Estimated by a model fitted to DFT

| compound | case | theory | result |
|---|---|---|---|
| monoclinic hafnia | vacant oxygen site next to a vanadium interstitial defect | ML-predicted HSE06 hybrid DFT | association energy (Va<sub>O</sub><sup>-</sup> + vanadium<sub>i</sub><sup>-</sup> -> (Va<sub>O</sub>-vanadium<sub>i</sub>)<sup>2-</sup>, isolated defects minus complex) 1.54 eV |
| wurtzite AlN | complex of Cl substituting for N and an interstitial N atom at nearest-neighbour separation | ML-HSE06 | fixed-charge binding energy for Cl_N(+2) + N_i(+1) → Cl_N–N_i(+3) -2.14 eV |
| 4H-SiC | vanadium substituting for Si paired with Zn substituting for C | ML-HSE06 | binding energy of the complex (energy released on pairing) for vanadium_Si× + Zn_C′ -> (vanadium_Si-Zn_C)′ 1.7 eV |